# Surrogate-model predictions for possibly hypothetical materials

ML-DFT-r2SCAN gives an isolated Sr solute atom in Ag in Fm-3m, #225 an enthalpy of solution from the pure element of 0.23 eV.
ML-DFT-r2SCAN predicts that an isolated Si solute atom in fcc Al has an enthalpy of solution from the pure element of 0.66 eV.
ML-DFT-r2SCAN predicts that an isolated Pt solute atom in bcc In has an enthalpy of solution from the pure element of -0.60 eV.
ML-DFT-r2SCAN gives a dilute Ag solute in La in I41/amd an enthalpy of solution from the pure element of -0.13 eV.
ML-DFT-r2SCAN predicts that an isolated Si solute atom in V in Im-3m, #229 has an enthalpy of solution from the pure element of -1.56 eV.
ML-DFT-r2SCAN gives a dilute Ni solute in Rh in Fm-3m an enthalpy of solution from the pure element of 0.16 eV.
ML-DFT-r2SCAN predicts that an isolated Rh solute atom in Hf in P6_3/mmc, #194 has an enthalpy of solution from the pure element of -0.20 eV.
ML-DFT-r2SCAN gives an isolated La solute atom in Ni in P6_3/mmc, #194 an enthalpy of solution from the pure element of 1.88 eV.
ML-DFT-r2SCAN gives a dilute Sn solute in Pt in Fm-3m an enthalpy of solution from the pure element of -1.45 eV.